Learned estimates of DFT results for known or invented materials (not simulated directly)

When the amorphous zirconia/IrNb interface is calculated with ML-r²SCAN (remark: a learned potential made the glass), the unrelaxed work of separation is 3.5 J/m^2.

When the amorphous zirconia/AlV interface, with 4.5 O/nm² at the interface is calculated with ML-r²SCAN (remark: a learned potential made the glass), the unrelaxed work of separation is 2.9 J/m^2.

When the amorphous zirconia/BaW interface is calculated with ML-r²SCAN (remark: a learned potential made the glass), the unrelaxed work of separation is 2.6 J/m^2.

When the amorphous silica/IrY interface is calculated with ML-r²SCAN (remark: a learned potential made the glass), the unrelaxed work of separation is 1.9 J/m^2.

When the amorphous hafnium oxide/crystalline Mo3Ta interface, with 7 O/nm² at the interface is calculated with ML-r²SCAN (remark: a learned potential made the glass), the unrelaxed work of separation is 2.8 J/m^2.

When the amorphous silica/Co3Ta interface is calculated with ML-r²SCAN (remark: a learned potential made the glass), the unrelaxed work of separation is 1.4 J/m^2.

When the amorphous silica/La3Ti interface is calculated with ML-r²SCAN (remark: a learned potential made the glass), the unrelaxed work of separation is 2.9 J/m^2.

We ran ML-r²SCAN on the amorphous zirconia/Bi3Tl interface (remark: a learned potential made the glass) and found that its unrelaxed work of separation is 0.3 J/m^2.

We ran ML-r²SCAN on Hf3Be on amorphous HfO2 (remark: a learned potential made the glass) and found that its unrelaxed work of separation is 3.9 J/m^2.

When ZrTi on amorphous Al2O3 is calculated with ML-r²SCAN (remark: a learned potential made the glass), the unrelaxed work of separation is 4.0 J/m^2.

We ran ML-r²SCAN on the amorphous hafnium silicate/MgTa interface, with 7 O/nm² at the interface (remark: a learned potential made the glass) and found that its unrelaxed work of separation is 2.0 J/m^2.

When the amorphous silica/Ba3W interface is calculated with ML-r²SCAN (remark: a learned potential made the glass), the unrelaxed work of separation is 2.9 J/m^2.

When largely disordered CaTi on amorphous HfO2 with 7 O/nm² between them is calculated with ML-r²SCAN (remark: a learned potential made the glass), the unrelaxed work of separation is 3.4 J/m^2.

When the amorphous silica/HfRh interface is calculated with ML-r²SCAN (remark: a learned potential made the glass), the unrelaxed work of separation is 2.2 J/m^2.

When crystalline Ta3YCr4 on amorphous Al2O3 is calculated with ML-r²SCAN (remark: a learned potential made the glass), the unrelaxed work of separation is 3.4 J/m^2.

When the amorphous alumina/largely disordered LuW interface is calculated with ML-r²SCAN (remark: a learned potential made the glass), the unrelaxed work of separation is 4.4 J/m^2.